Crystal	Symmetry	Functional	Poisson's coefficient ν
La₂Mg₃Ga₆SbPt₆	Pm	ML-r2SCAN	0.353